Machine-learning estimates, not calculations

wurtzite GaN, Y occupying one Ga site in the first coordination shell of substitutional Cd on the Ga site / ML-HSE06 / binding energy (positive if they attract) (Fermi level at the conduction band's bottom) 0.01 eV
3C-SiC [F-43m], B on C's site next to Ge on Si's site / estimated HSE06 / neutral complex dissociation energy 0.2 eV
Hf0.5Zr0.5O2 in hafnia's polar orthorhombic form, with Hf and Zr in alternate (001) planes, Si atom occupying a Hf site paired with Sr on the Zr site / estimated HSE06 / binding energy for E_F pinned at the host's own trapped hole's level 0.38 eV
2H-aluminum nitride, complex formed by the N self-interstitial and vanadium in an interstitial position / ML-HSE06 / pairing energy (N_{i}^{-} + vanadium_{i}^{-} -> (N_{i}–vanadium_{i})^{2-}, energy cost of separating the pair) 2.52 eV
silicon, B_Si substitutional defect and the Ga-on-Si substitution side by side / ML-predicted HSE06 / binding energy (Fermi level at the conduction band's bottom) -0.45 eV
monoclinic HfO2, N interstitial and La substituting for Hf side by side / estimated HSE06 / binding energy with the Fermi level at the conduction band's bottom -0.17 eV
theta-Al2O3, Si replacing an Al atom next to an extra, interstitial Fe atom / ML-predicted HSE06 / binding energy (positive if they attract) (Si_Al(-1) + Fe_i(0) → Si_Al–Fe_i(-1)) 0.87 eV
cubic diamond (C), Mo on C's site next to N on C's site / ML-estimated HSE06 / fixed-charge binding energy (q = -1) 3.3 eV
B4 ZnO, S_O substitution beside a Be_Zn substitution / estimated HSE06 / binding energy for E_F pinned at the conduction band's bottom 0.25 eV
2H-MoS2 [P63/mmc], nearest-neighbor pair of Ta substituting for Mo and a Be atom occupying a Mo site / ML-predicted HSE06 / pair binding energy for a Fermi level at the conduction band's bottom -1.22 eV
h-BN [P63/mmc], C_B substitution paired with Nb replacing a B atom / estimated HSE06 / binding energy of the complex formed via C_B(0) + Nb_B(-2) → C_B–Nb_B(-2) 1.3 eV
zinc-blende CdTe, I at a site normally held by Te directly beside Zr occupying one Cd site / ML-estimated HSE06 / binding energy of the complex formed via I_Te(+1) + Zr_Cd(+2) → I_Te–Zr_Cd(+3) -0.67 eV
zinc-blende GaAs [F-43m], Ge at a Ga site next to Se in place of one As atom / ML-estimated HSE06 / binding energy for Ge_Ga(+1) + Se_As(+1) → Ge_Ga–Se_As(+2) -0.54 eV
monoclinic ZrO2, complex of Ba substituting for Zr and a single Y atom replacing Zr at nearest-neighbour separation / ML-estimated HSE06 / fixed-charge binding energy (q = 0) 0.44 eV
α-quartz SiO2 [P3221], Hf at a Si site beside As at a Si site / ML-predicted HSE06 / binding energy for all-neutral constituents 0.35 eV
β-Ga2O3, interstitial Ga next to interstitial O / estimated HSE06 / binding energy (attraction positive) for Ga_i(+3) + O_i(0) → Ga_i–O_i(+3) 0.46 eV